1. Y2SiO5(001) (X2 oxyorthosilicate type) with a NiAl(110) overlayer: ML-r²SCAN+rVV10 with HSE06 band edges Φ_Bn 2.95 eV
2. bilayer of Cr2Se: ML-r²SCAN+rVV10 (remark: this method failed a lab check) interfacial work of separation 0.413 J m⁻²
3. ErPt3 contact to AlGaN2(10-10): ML-r²SCAN with HSE06 band edges (remark: this method failed a lab check; 4f levels left out) Φ_Bn 2.13 eV
4. oxygen in nickel at 550 K: ML-DFT-r2SCAN ΔG_seg (bulk → GB) -1.32 eV